Approximate values: calculated results with some random noise added.

With exchange and correlation described by approximate r2SCAN+rVV10 with HSE06 band edges, the band offset CBM(Li2O) − CBM(MoSe2) for the cubic Li2O(111)/hexagonal MoSe2(0001) interface is 4.76 eV.
Turning to S in place of As at the interface of Al0.25Ga0.75As on GaAs(001) (1.56×10¹⁴ per cm²), the approximate r2SCAN partitioning energy (bulk Al0.25Ga0.75As minus bulk GaAs) amounts to about -0.1 eV.
Note that the approximate r2SCAN band offset CBM(AlAs) − CBM(GaAs) for the junction between the AlAs layer and the underlying (001)-oriented GaAs is 0.41 eV.
In the approximate PBE0 description of the (V_N + B_Si) complex in beta-silicon nitride, the binding energy E_b (B_Si[−] + V_N[3+] → (B_Si-V_N)[2+], energy released on pairing) is about 4.20 eV.
With approximate HSE06, the binding energy E_b (neutral defects, energy released on pairing) for O on As's site next to Si on Al's site in zinc-blende AlAs (F-43m) is 1.91 eV.
The predicted ΔSBH for electrons for Sn for Si in plane 5 (site 4, with 4 Si as neighbours) at a contact of amorphous Ti0.33Si0.67 on Si, sample 4, using approximate r2SCAN (VASP, relaxed, force limit: 0.01, spin orbit: False), is about -0.04 eV.
The value we adopt for the approximate r2SCAN segregation energy per defect of a Σ3(111) grain boundary in Co with substitutional N at the tight site (4-fold supercell) is about 0.5 eV.
Note on the tetragonal Bi2O2Se(103)/tetragonal AlInP2(100) [zincblende (110)] interface: band offset VBM(Bi2O2Se) − VBM(AlInP2) with approximate r2SCAN+rVV10 with HSE06 band edges is -0.18 eV.
In the case of diffusion of interstitial W in corundum alumina (2+ charge state, unpaired electrons: 2) (remark: 1 of the search's elastic bands or relaxations gave no result, which could hide a lower path), the barrier to migration in the [0 0 1] direction from approximate HSE06 is 3.64 eV.
For migration of the Zr_Rh–V_Rh pair in fcc rhodium, the solute-vacancy binding energy (positive when binding is favorable) at the approximate r2SCAN level of theory is 0.1 eV.
What does approximate r2SCAN give for the binding energy E_b (O_N[+] + Zn_Ga[−] → (O_N-Zn_Ga)[0], energy released on pairing) of the (Zn_Ga + O_N) complex in wurtzite gallium nitride? about 1.1 eV.
For the (Sc_Si + Al_Si) complex in 4H-silicon carbide (No. 186), approximate HSE06 gives the binding energy E_b (neutral defects, energy released on pairing) as 0.18 eV.
